Within ML-r²SCAN with HSE06 band edges, HfNi2Si2 on a BeTe(001) substrate (remark: this method failed a lab check) is found to have a φ_Bn of 2.1 eV.
In4 Pd2 Sc1 in P4/mmm was studied in ML-r2SCAN, where its shear elastic modulus equals 39 GPa.